Machine-learning estimates for possibly hypothetical materials (not first-principles results)

With ML-r2SCAN+rVV10, we obtain for C14H34B18CoOS4 in P1 an electron effective mass of 9.6 m_e.

Calculations on triclinic C18H20Ag2N4O6S2 in P-1 with ML-r2SCAN+rVV10 yield an electron effective mass of 5.6 m_e.

With ML-r2SCAN+U, we obtain for Li4Mn3Zn3Rh2O16 in P1 an electron effective mass of 7.5 m_e.

With ML-r2SCAN, we obtain for CsAl(SeO4)2 in P-3 an electron effective mass of 0.62 m_e.

With ML-r2SCAN+rVV10, we obtain for rhombohedral ordered NaCa0.5Ba0.5Cl3 in R3 an electron effective mass of 0.48 m_e.

Calculations on monoclinic Y2Ca3Sb4 in P21/c with ML-r2SCAN yield an electron effective mass of 0.78 m_e.

Calculations on monoclinic MnGa2CaO6 in C2/c with ML-r2SCAN+U yield an electron effective mass of 4.9 m_e.

With ML-r2SCAN, we obtain for LiScSiF6 in P312 an electron effective mass of 7.5 m_e.

Calculations on rhombohedral ordered Ba0.5Sr0.5Ac2H4S2 in R-3c with ML-r2SCAN yield an electron effective mass of 0.80 m_e.

Calculations on CaHfTeO6 in P312 with ML-r2SCAN yield an electron effective mass of 0.65 m_e.

With ML-r2SCAN, we obtain for tetragonal Mo2LaRbO8 in P4/nnc an electron effective mass of 2.51 m_e.

With ML-r2SCAN, we obtain for monoclinic C11H12N2O2 in P21 an electron effective mass of 6.2 m_e.

Calculations on monoclinic Sn5Ga2Cs2Se4O24 in C2/m with ML-r2SCAN+rVV10 yield an electron effective mass of 0.58 m_e.

Calculations on Y2AlGaB2O9 in P41 with ML-r2SCAN yield an electron effective mass of 0.63 m_e.

Calculations on hexagonal BiKGeTe3 in P-6 with ML-r2SCAN+rVV10 yield an electron effective mass of 0.266 m_e.

With ML-r2SCAN+rVV10, we obtain for monoclinic OsTlH2Br8 in C2/m an electron effective mass of 2.41 m_e.

Calculations on trigonal ordered BaSr0.6Ca0.4Ge in P-3m1 with ML-r2SCAN yield an electron effective mass of 0.33 m_e.

With ML-r2SCAN+rVV10, we obtain for monoclinic Sn2UNa2S6 in C2/m an electron effective mass of 14.8 m_e.

With ML-r2SCAN, we obtain for orthorhombic Na2Ge3B9AuO21 in Pna21 an electron effective mass of 0.92 m_e.

With ML-r2SCAN, we obtain for triclinic In7PdY8O24 in P-1 an electron effective mass of 9.3 m_e.

Calculations on triclinic AlC3BS2Cl5 in P-1 with ML-r2SCAN+rVV10 yield an electron effective mass of 6.2 m_e.

With ML-r2SCAN+rVV10, we obtain for CsK2LiBr4 in Cmcm an electron effective mass of 0.41 m_e.

Calculations on triclinic CuC4N10H10Br2 in P-1 with ML-r2SCAN+rVV10 yield an electron effective mass of 21.9 m_e.

Calculations on triclinic C14H13Cl2NO3 in P-1 with ML-r2SCAN+rVV10 yield an electron effective mass of 8.0 m_e.

With ML-r2SCAN+rVV10, we obtain for Ra4Sr6N5F5 in R-3m an electron effective mass of 0.45 m_e.

Calculations on trigonal Mn2Ge2TeWO12 in P-31c with ML-r2SCAN yield an electron effective mass of 1.02 m_e.

Calculations on monoclinic HfK2Cl8 in C2/m with ML-r2SCAN+rVV10 yield an electron effective mass of 4.2 m_e.

With ML-r2SCAN+rVV10, we obtain for rhombohedral InCs2KBr6 in R3 an electron effective mass of 0.74 m_e.

With ML-r2SCAN+rVV10, we obtain for monoclinic Ca4PBr5 in C2/m an electron effective mass of 0.56 m_e.

Calculations on monoclinic Pb10H20N2O6 in P21/c with ML-r2SCAN+rVV10 yield an electron effective mass of 0.47 m_e.

Calculations on tetragonal Li11C2N6F in I4/mmm with ML-r2SCAN yield an electron effective mass of 0.69 m_e.

With ML-r2SCAN+rVV10, we obtain for orthorhombic SnAu2SrSe4 in I222 an electron effective mass of 0.42 m_e.